# A fitted model's guesses for possibly hypothetical materials (not simulated directly)

| crystal | symmetry | method | remark | result |
|---|---|---|---|---|
| Cr1 Mo2 Nb1 | Immm | ML-r2SCAN | - | cohesive energy 5.23 eV/atom |
| Co₂MnSi(110) (Fm3̄m)/ScTe(101̄1) (P6₃/mmc) | - | ML-r2SCAN+rVV10 | - | shortest distance across 2.49 Å |
| Ca1 Ge2 In2 | P4/nmm | ML-r2SCAN | - | permittivity at 633 nm (ε1) 9.3 |
| a-H₀.₃₈Si₀.₃₆N₀.₁₇O₀.₀₉ (mass density 2.040 g cm⁻³) | - | ML-r2SCAN+rVV10 | a learned potential made the glass | mean bond length 1.814 Å |